Rough figures, taken from calculations and perturbed at random.

We consider P for Si in plane 4 (site 3, with 4 Si as neighbours) at a contact of amorphous Co0.50Si0.50 on Si, sample 2, for which the approximate HSE06 (VASP, unrelaxed) change in n-type Schottky barrier height is about -1.18 eV.
The approximate DFT-HSE06 value of the E<sub>b</sub> for neutral pair from neutral constituents (> 0 is attractive) for the carbon–phosphorus complex (CP–PIn) in ZB InP is 1.53 eV.
The approximate r2SCAN+rVV10 with HSE06 band edges prediction for the valence band discontinuity ΔE<sub>v</sub> (positive if higher in In<sub>2</sub>Se<sub>3</sub>-tet) of a bilayer with MoTe<sub>2</sub> on top of In2Se3-tet (remark: this method failed a lab check: barrier for holes) is about -0.7 eV.
Going by approximate DFT-HSE06, the E<sub>b</sub> for (Ca<sub>Ga</sub>-In<sub>Ga</sub>)[0] formed from Ca<sub>Ga</sub>[0] + In<sub>Ga</sub>[0] (> 0 is attractive) for Ca on Ga's site next to In on Ga's site in wurtzite GaN (P63mc) should be about -0.18 eV.
Approximate r2SCAN+rVV10 with HSE06 band edges predicts the conduction band discontinuity ΔE<sub>c</sub> (positive if higher in MoS<sub>2</sub>) for R3m MoS2(0001) on P-4m2 InGaAs2(112) [zincblende (110)] to be about 0.25 eV.
For a bilayer with PtSe<sub>2</sub> on top of SnSb<sub>2</sub>Te<sub>4</sub>, the conduction band discontinuity ΔE<sub>c</sub> (positive if higher in PtSe<sub>2</sub>) expected from approximate r2SCAN+rVV10 with HSE06 band edges is 0.36 eV.
Estimated band offset shift (In<sub>0.5</sub>Ga<sub>0.5</sub>As − InP) for Sc_Ga or Sc_In at the In<sub>0.5</sub>Ga<sub>0.5</sub>As/InP(001) interface (0.72×10¹⁴/cm²) (approximate DFT-r2SCAN): 0.02 eV.
At the approximate DFT-r2SCAN level, the energy of the lowest-lying structure found with net charge +3 and pair distance 4.24 Å, referenced to the closest pair for F on O's site next to a vacancy of O in cubic Y2O3 (Ia-3) is about 0.07 eV.
Q: What is the approximate PBE0 (0/-) acceptor level above the valence band for the tantalum–hydrogen complex (Ta<sub>Hf</sub>–H<sub>i</sub>) in o-HfO<sub>2</sub> (Pca2<sub>1</sub>)? A: about 4.91 eV.
Turning to W<sub>i</sub> diffusion in tetragonal GeO<sub>2</sub> (P4<sub>2</sub>/mnm, rutile, q=+6) (remark: r2SCAN's barrier changed by -0.87 eV from the smaller supercell to the larger, so it may not be converged in the cell's size; In r2SCAN a form with the displaced host atom further from the guest, or the host further rearranged, lies up to 0.9 eV below the lowest compact form), the approximate DFT-HSE06 ΔE<sub>m</sub> ([0 0 1] direction) amounts to about 2.1 eV.
